Machine-learning estimates, not calculations

Cmcm CrB (111)/Fm-3m Al (100) junction by ML-r2SCAN+rVV10 → work per unit area to separate the interface into two free surfaces 3.07 J/m²
I41md TaP(001) on F-43m ThNiSn(100) by ML-r2SCAN+rVV10 (remark: this method failed a lab check: work of separation) → work per unit area to separate the interface into two free surfaces 3.44 J/m²